crystal; symmetry; functional; remark; net moment [μB per atom]
CsLuMn2Cl8; P-3; ML-r2SCAN+U+rVV10; -; 0.000
Sr2NiAlN3; P2_1/c, no. 14; ML-r2SCAN+rVV10; -; 0.000
Sr2CaS3; Pnma, no. 62; ML-DFT-r2SCAN; -; 0.000
Ho2Ni2Mn; P-1, no. 2; ML-DFT-r2SCAN; 4f moments left out; 0.001
Cu2SnSb; P-6m2, no. 187; ML-DFT-r2SCAN; -; 0.000
SnSb4Se8; F-43m; ML-r2SCAN+rVV10; -; 0.000
barium copper tin sulfide (BaCu2SnS4); I222, no. 23; ML-DFT-HSE06; -; 0.000
BaCaMn; Cmcm; ML-DFT-r2SCAN; -; 0.001